These calculated values have been blurred a little, so none is exact

polar orthorhombic HfO2 [Pca21], Sr at a site normally held by Hf as a nearest neighbour of Sc occupying one Hf site by approximate HSE06 → thermodynamic charge transition level (-1/-3) from the valence band 1.72 eV